Estimates, from a fitted model

Columns: ML-estimated energy gap [eV]; ML-estimated formation enthalpy [eV atom⁻¹]; ML-estimated Young's modulus [GPa]
Eu0.96Ni0.04S is 1.60, -2.39, 86
DyZnP0.2As0.8O is 1.80, -2.03, 119
Pr2N3 is 1.00, -1.26, 143
GaGe0.7Sb0.3Se3 is 1.93, -0.53, 42.0
Na2PtN2 is 1.03, -0.14, 93
LaFe0.15Co0.85Se2O is 0.68, -1.79, 81
Sr3Fe2Cu2S2O5 (No. 139) is 1.22, -2.00, 120
SnZr0.42Ti0.58Se3 (Pnma) is 0.71, -0.97, 44.4